Estimates for ideal, clean interfaces

YbIn (111) on Nb2AlC (0001) / ML-r2SCAN+rVV10 / work of separation 3.03 J/m2
Re (0001)/Ta-terminated TaN (0001) (tungsten carbide structure) / ML-r2SCAN+rVV10 (remark: this method has passed no lab check, and failed one on pairs that react) / work of separation 6.22 J/m2
MnSb (10-11) on Cu (110) / ML-r2SCAN+rVV10 / work of separation 2.41 J/m2
I41md NbP(101) on Fm-3m TaC(100) / ML-r2SCAN+rVV10 / work of separation 2.15 J/m2